Machine-learning estimates (not simulated directly):

Compound	Symmetry	Case	Functional	Constant-volume volumetric heat capacity ρc_v [MJ/(m³ K)]
ScGaCO	P63mc	at 300 K	ML-r²SCAN	2.65
Ga₄Sb₃As	P4̄3m	calculated at 300 K	ML-r²SCAN+rVV10	1.45